Estimates from a network trained on simulations for real and hypothetical materials:

ML-r2SCAN+rVV10 gives V₃Te₄O₂ [C2/m] an estimated E_gap of 0.0 eV.